LaNiRuB2 in I-4m2 by ML-DFT (r2SCAN) -> intensity reflection coefficient at 550 nm 48.7 %
La8V7WO32 in P1, neutral O vacancy by ML-DFT (r2SCAN) -> net moment change per monovacancy (ΔM_vac) 1.616 μB
orthorhombic AuCuS in Pbcm, sulfur-on-copper antisite defect, growth conditions giving the lowest defect formation energy by ML-r2SCAN+rVV10 with HSE06 band edges (remark: further charges may be stable) -> E_form at the VBM (q = +1) 1.45 eV
orthorhombic ZnErCsTe3 in Cmcm by ML-hybrid DFT (HSE06) (remark: 4f levels left out) -> estimated band-gap energy (incl. SOC) 1.84 eV
tetragonal Sn6Ni5Mg4 in P4/mbm by ML-DFT (r2SCAN) -> dielectric loss factor ε″ at 633 nm wavelength 19.9
rhombohedral Ba3As2O8 in R-3m by ML-r2SCAN shifted to the HSE06 gap -> estimated E_onset − E_g 0.321 eV
Lu2AuSi in Amm2 by ML-DFT (r2SCAN) -> intensity reflection coefficient at 550 nm 51.0 %
In0.625Al0.3125Ga0.0625As/In0.5625Al0.4375As0.9375P0.0625 heterojunction, (001) orientation, at the in-plane lattice constant of InP by ML-HSE06+SOC -> estimated band gap E_g of In0.5625Al0.4375As0.9375P0.0625 1.34 eV
tetragonal Sc4Sr2Se3O2 in I4/mmm by ML-DFT (r2SCAN) -> best-axis ρλ 22.8 ×10⁻¹⁶ Ω m²
cubic Nb2TiZr9N3 in Pm-3m by ML-DFT (r2SCAN) -> ε″ (interband, 0.5 eV) 66
tetragonal Ag3In6Al3Sb6Te2Se4 in P-4m2 by ML-r2SCAN+rVV10 and r2SCAN -> elastic stiffness constant C12 25 GPa
cubic Au(100)/tetragonal CuInS2(110) by ML-r2SCAN+rVV10 -> shortest interatomic distance across the interface 2.47 Å